Machine-learning estimates, not calculations

## beta-Ga2O3, complex of interstitial O and Mo at a site normally held by Ga at nearest-neighbour separation
ML-HSE06 results
neutral complex dissociation energy: 1.49 eV

## HfZrO4 [Pc], La at a Hf site beside C at a Hf site, an ordered alloy
estimated HSE06 results
binding energy of the neutral pair: 1.28 eV

## monoclinic HfO2, one F atom in place of a host O atom paired with a single Cr interstitial at nearest-neighbour distance
ML-predicted HSE06 results
remark: shallow levels aren't counted
transition level above valence band (+3/+2): 2.54 eV

## GaSb [F-43m], W_Ga + V_Ga complex in the +1 charge state, zinc-blende
ML-r2SCAN results
activation energy for migration: 1.9 eV

## wurtzite AlN, H_i defect with P on the Al sublattice as its nearest neighbour
ML-estimated HSE06 results
remark: shallow levels aren't counted
-1/-3 thermodynamic level below the CBM: 0.2 eV

## wurtzite GaN [P63mc], complex of Sr on the Ga sublattice and the Y_Ga substitutional defect at nearest-neighbour separation
ML-estimated HSE06 results
complex binding energy, Sr_Ga(+1) + Y_Ga(0) → Sr_Ga–Y_Ga(+1): 0.07 eV

## diamond cubic Si, Au on Si's site next to Pt on Si's site
estimated HSE06 results
remark: shallow levels aren't counted
(-1/-2) level measured from the valence band maximum: 1.04 eV

## CaF2, mobile interstitial Br [-1], fluorite-type
ML-predicted r2SCAN results
diffusion barrier: 0.87 eV

## rock-salt MgO, C_i defect directly beside Co at an interstitial site
ML-HSE06 results
binding energy associated with C_i(+3) + Co_i(+2) → C_i–Co_i(+5): -1.78 eV

## ZrO2, vacancy-assisted Ga on Zr sites (with V_Zr) carrying total charge -5, tetragonal
ML-estimated r2SCAN results
migration barrier: 2.61 eV

## 3C-SiC, +3 state of the Cr_C–V_C complex
ML-estimated r2SCAN results
kinetic barrier to long-range diffusion: 5.94 eV

## bixbyite In2O3, Mo_int in the +4 charge state
ML-r2SCAN results
migration enthalpy: 1.66 eV

## bulk 2H-MoS2, V_Mo defect and substitutional Ca on the Mo site on neighbouring sites
estimated HSE06 results
neutral complex dissociation energy: 2.41 eV

## wurtzite ZnO, F on O's site next to interstitial N
ML-predicted HSE06 results
binding energy (positive if they attract) (F_O(+1) + N_i(0) → F_O–N_i(+1)): 0.23 eV

## GeO2 [P3121], W atom at an interstitial site [+4], α-quartz
ML-predicted r2SCAN results
long-range migration barrier: 1.7 eV

## Ge-I, gold on the germanium site paired with carbon replacing a germanium atom
ML-estimated HSE06 results
remark: shallow levels aren't counted
energy of the 0/-1 transition above the valence band top: 0.19 eV

## TiO2 [I41/amd], Sb interstitial in the -1 charge state, anatase
estimated HSE06 results
migration barrier: 1.02 eV

## tetragonal SrTiO3 [I4/mcm], Sb_Ti-H_i complex
ML-predicted HSE06 results
binding energy when E_F lies at mid-gap: -0.13 eV

## bixbyite Sc2O3, Cl replacing an O atom paired with Re on the Sc site
ML-HSE06 results
remark: shallow levels aren't counted
E(+4/+3) − E_VBM: 1.15 eV

## Al2O3, interstitial Sb with charge +3, corundum
ML-estimated r2SCAN results
hopping barrier for long-range diffusion: 2.93 eV

## zinc-blende AlAs [F-43m], substitutional Re on the Al sublattice paired with interstitial Cu
estimated HSE06 results
remark: shallow levels aren't counted
transition level above valence band (+1/0): 1.51 eV

## rutile SnO2, Na_Sn-Ta_Sn complex
surrogate HSE06 results
remark: shallow levels aren't counted
thermodynamic -1/-2 level above the valence band: 1.3 eV

## sinoite (Si2N2O), single Zr atom replacing Si next to Cl at a site normally held by N
ML-HSE06 results
binding energy of the -1 complex: 1.09 eV

## ZB GaAs, extra Fe atom between lattice sites directly beside F on the As sublattice
ML-HSE06 results
fixed-charge binding energy for F_As(+1) + Fe_i(+1) → F_As–Fe_i(+2): 0.43 eV

## 2H-WSe2, complex of Si substituting for W and a V_Se vacancy
ML-predicted HSE06 results
remark: shallow levels aren't counted
-1/-2 level relative to the VBM: 0.91 eV

## HfSiO4, mobile interstitial Au carrying total charge 0, zircon-type
ML-r2SCAN results
hopping barrier for long-range diffusion: 0.25 eV

## α-quartz SiO2, Li_i defect in the first coordination shell of a vacancy left by a missing O atom
surrogate HSE06 results
energy lowering upon pairing, v_O(0) + Li_i(-1) → v_O–Li_i(-1): 0.88 eV

## zinc-blende InP [F-43m], first-neighbour pair formed by substitutional Cu on the In site and the Zn-on-In substitution
estimated HSE06 results
remark: shallow levels aren't counted
0/-1 level, VBM-referenced: 0.2 eV

## β-Si3N4, La in place of one Si atom next to an O atom occupying a N site
estimated HSE06 results
fixed-charge binding energy (q = 0): 2.09 eV

## In0.5Ga0.5As, with In and Ga in alternate (001) planes (the real alloy is mostly random), complex of B replacing an In atom and a S_As substitution
ML-HSE06 results
charge-conserving binding energy for B_In(0) + S_As(+1) → B_In–S_As(+1): -0.21 eV

## diamond, nearest-neighbor pair of a Fe_i interstitial and a N_C substitution
ML-estimated HSE06 results
binding energy of the 0 complex: 2.81 eV

## zinc-blende ZnSe, S on the Se site paired with an extra, interstitial F atom
estimated HSE06 results
pair binding energy at total charge +1: 0.32 eV